compound & symmetry & theory & σ_abs/V for a small spherical nanoparticle in water at λ = 700–1350 nm [μm²/μm³] \\
\hline
Ca2Cu4Ge3P & P-4m2 & ML-r2SCAN & 5.14 \\
Ti2Ag4AuAs3 & P-4m2 & ML-r2SCAN & 4.65 \\
MgAlCr2Pd & I4/mmm & ML-r2SCAN & 4.24 \\
Sb7Ru3 & P63mc & ML-r2SCAN & 2.37 \\